formula  space group  system  theory  remark  result
Li₂Pt₃Y  #191  -  ML-r²SCAN  -  bulk resistivity at room temperature 18.5 μΩ·cm
ZnGaGeAs3  Cm  Zn on Ga's site  ML-HSE  further charges may be stable  acceptor level (1−/0) above Ev 0.03 eV
PtRhSn  #63  -  ML-HSE  -  estimated energy band gap 0.00 eV
AgMnSe₃Ti  #12  -  ML-r2SCAN+rVV10  -  K0 63 GPa
Cu₉Ni₃O₄Te₈  #47  -  ML-r²SCAN  -  K0 55 GPa
AlAs₂La  #14  -  ML-r2SCAN+rVV10  -  hole effective mass 0.45 m_e
BRh₃Y  #221  Vac_Y (q = 0) center, Y-rich regime  ML-r²SCAN  -  ΔEf 6.12 eV
Au₆BiGa  #123  (001) surface plane  ML-r²SCAN  -  surface formation energy 0.54 J/m^2
Co3SnAs2Ru3Rh3  P4  -  ML-r²SCAN  -  K0 214 GPa
F₅H₁₀N₄O₂RuSi₁₇  #2  -  ML-r2SCAN+rVV10  -  electron effective mass 3.2 m_e
BaCa₂MnO₅  #14  (110) surface plane, from the bulk band edges  ML-r2SCAN+U  -  ionization potential 4.01 eV
CsIn₂LaMnS₆  #14  -  ML-r2SCAN+rVV10  -  K0 31.3 GPa
CaAl2O4  Pnma  (010) surface  an ML model of the study of adsorption in HSE06 (starting from r2SCAN+rVV10's structures)  -  ΔE_ads(HCOO) at the HSE06 level -0.93 eV
Cl₈CsH₂Ru  #2  -  ML-r2SCAN+rVV10  -  electron effective mass 12.8 m_e
GaGeH3CO3  R-3  -  ML-r²SCAN  without LO-TO splitting  highest Γ-point phonon frequency 3161 1/cm
AsGe₅Nb₃Sb₂Zn₃  #166  -  ML-r2SCAN+rVV10  -  ΔHf -0.19 eV per atom
AgLaO₈W₂  #82  -  ML-r²SCAN  without LO-TO splitting  highest Γ-point phonon frequency 920 1/cm
NbO₆ScZn₂  #14  Vac_O (q = 0) center, O-rich regime  ML-r²SCAN  -  ΔEf 5.35 eV
Tl2Pb2Se3  C2/m  -  ML-HSE  -  estimated energy band gap 0.61 eV
Zr on diamond(111)  -  -  ML-r²SCAN  -  interface energy 1.65 J/m^2
Al₄ClO₁₈Ru₆  #197  -  ML-r²SCAN  -  K0 177 GPa
Ag₂As₄HgRb₂Se₁₂Zn₃  #5  -  ML-r²SCAN  -  shear elastic modulus 11.3 GPa
amorphous Si–La–Ti–O (19.9 at.% Si, 13.5 at.% La, 2.1 at.% Ti and 64.4 at.% O)  -  -  ML-r²SCAN  a learned potential made the glass  estimated Eg including tail states 3.82 eV
NThTi₂  #194  interstitial N diffusion, path: the easiest  ML-r2SCAN on a learned potential's paths  -  barrier height for migration 1.34 eV